Estimates only: a machine-learned model predicted what each named method would give, and no value below is a calculation or measurement. Some random noise has been added.

If estimated r²SCAN is used for TaGe2 (CrSi2 type) on Ge (110) with the Zn interstitial at the interface (remark: an idealized interface), the resulting segregation energy (dopant energy at the best interface site minus that inside the semiconductor) is -2.25 eV.
Result for Fe at an interstitial site at the Si (001) face beneath a layer of TiIr (remark: an idealized interface), estimated r²SCAN level, bulk-to-interface transfer energy (dopant energy at the best interface site minus that in the semiconductor): -2.3 eV.
This section concerns interstitial Mn located at the Si (001)/PdGe (MnP type) boundary (remark: an idealized interface), whose segregation energy per dopant atom in estimated r²SCAN is about -1.59 eV.
Within estimated r²SCAN, the interfacial segregation energy (energy at the preferred interface site, taking the semiconductor interior as zero) for a substitutional Se atom at the Si (001) face beneath a layer of Ni (remark: an idealized interface) comes to -2.1 eV.
Estimated r²SCAN puts the interface segregation energy (referenced to the dopant inside the semiconductor, negative if the best interface site attracts it) for substitutional N at the boundary between Si (001) and a film of Ta2Ni (relaxed from COD 1524530) (remark: an idealized interface) at -3.07 eV.
Estimated r²SCAN | Mo at an interstitial site at the interface between Nb3Ga2 and Si (110) (remark: an idealized interface) | minimum segregation energy (interface minus semiconductor interior, at the most favourable site) | about -3.5 eV
What does estimated r²SCAN give for the segregation energy (dopant energy at the best interface site minus that inside the semiconductor) of the Ga_Si substitutional defect at an interface site in the MgGa2/Si (111) stack (remark: an idealized interface)? -1.0 eV.
In the case of the Ir2Si/Si (111) interface with the Pd_i defect (remark: an idealized interface), the segregation energy (minimum dopant energy over interface sites minus its energy within the semiconductor) from estimated r²SCAN is about -1.6 eV.
The value we adopt for the estimated r²SCAN segregation energy (energy change on moving the dopant from inside the semiconductor to its most stable interface site) of Se at a site normally held by Si in the interfacial region of Sc5Si3/SiGe (001) (remark: an idealized interface) is -2.95 eV.
The segregation energy obtained with estimated r²SCAN for interstitial B sitting between the Sc2Sb (relaxed from COD 8100587) film and the SiGe (001) surface (remark: an idealized interface) is -3.7 eV.
With exchange and correlation described by estimated r²SCAN, the interface segregation energy (lowest-energy interface site minus semiconductor bulk site) for Al at an interstitial site at the interface that SiGe (001) forms with W (remark: an idealized interface) is -2.29 eV.
The estimated r²SCAN result for the segregation energy per dopant atom of the N_i defect at the plane of contact between CrGe and Si (111) (remark: an idealized interface) is about -2.3 eV.
[estimated r²SCAN] The best-site segregation energy for Mg occupying one Si site placed at the a-Tb2O3-on-Si (001) interface (remark: an idealized interface; a learned potential made the glass) is -2.0 eV.
Density functional theory with estimated r²SCAN puts the dopant segregation energy (positive if the dopant prefers the semiconductor interior to every interface site) for an interface between Mo3Ge and Si (110) containing the C_i defect (remark: an idealized interface) at -2.1 eV.
The interfacial segregation energy obtained with estimated r²SCAN for an interstitial Na atom at an interface site in the ScNi2Ga/Si (111) stack (remark: an idealized interface) is -1.3 eV.
For the segregation energy (minimum dopant energy over interface sites minus its energy within the semiconductor) of a substitutional In atom at the Yb3Si5/Ge (001) interface (remark: an idealized interface), estimated r²SCAN yields about -0.5 eV.
